{"formula": "ZrNi3 on 6H-SiC(000-1)", "xc": "ML-r2SCAN with HSE06 band edges", "remark": "this method failed a lab check", "electron barrier height [eV]": 1.13}
{"formula": "ZrC contact on diamond (110)", "xc": "ML-r2SCAN meta-GGA", "energy per unit interface area [J m⁻²]": 4.44}
{"formula": "a-HfO2 covered by crystalline TaWN2", "xc": "ML-r2SCAN meta-GGA", "remark": "a learned potential made the glass", "unrelaxed interfacial separation energy per unit area [J m⁻²]": 1.36}
{"formula": "InAlP (87.5% In)/In0.875Ga0.125As0.6875P0.3125 interface on Si0.25Ge0.75(001)", "xc": "ML-HSE06 + SOC", "remark": "this method failed a lab check", "valence band offset ΔEv (positive if lower in In0.875Ga0.125As0.6875P0.3125) [eV]": -0.53}
{"formula": "Cu2CdSnSeS3", "sg": "Cm", "xc": "ML-GW (G0W0 from HSE06)", "estimated energy band gap [eV]": 0.82}
{"formula": "CdSiAs2 (110) [I-42d] with a Li2S (111) [Fm-3m] overlayer", "xc": "ML-r2SCAN+rVV10 with HSE06 band edges", "valence band offset ΔEv (positive if lower in CdSiAs2) [eV]": -1.07}
{"formula": "ZrPt3 contact on SiGe (001)", "xc": "ML-r2SCAN with HSE06 band edges", "remark": "this method failed a lab check", "electron barrier height [eV]": 0.70}
{"formula": "Sc3RuC4 contact on GaN (10-10)", "xc": "ML-r2SCAN meta-GGA", "energy per unit interface area [J m⁻²]": 0.67}
{"formula": "Sr4Mn9Co3Ag2B2", "sg": "P3", "xc": "ML-r2SCAN meta-GGA", "free-carrier plasma frequency [eV]": 1.55}
{"formula": "In1 Sc1 Te3", "sg": "P21", "xc": "ML-r2SCAN+rVV10", "compression modulus [GPa]": 26.6}
{"formula": "F6 Nb1 O5 Rb5 Sn1 Zr1", "sg": "P-421m", "xc": "ML-PBEsol+U", "high-frequency dielectric constant": 3.33}
{"formula": "Ag1 Th1 Zn1(10-10) slab", "sg": "P63/mmc", "xc": "ML-r2SCAN meta-GGA", "r²SCAN ΔE_ads(S) [eV]": -3.22}
{"formula": "monolayer HfS2 on Ta2Se", "xc": "ML-r2SCAN+rVV10 with HSE06 band edges", "remark": "this method failed a lab check", "electron barrier height [eV]": 0.23}
{"formula": "C2 Ga1 Ta3", "sg": "P63/mmc", "xc": "ML-r2SCAN meta-GGA", "compression modulus [GPa]": 243}
{"formula": "a-Sc0.8B0.2O1.5/4H-SiC heterojunction", "xc": "ML-r2SCAN with hybrid band edges", "remark": "a learned potential made the glass; this method failed a lab check", "conduction band offset ΔEc (positive if lower in 4H-SiC) [eV]": 0.94}
{"formula": "PrZnGa2Au9", "sg": "I4/mmm", "xc": "ML-r2SCAN meta-GGA", "electrical resistivity at 300 K [μΩ-cm]": 23.6}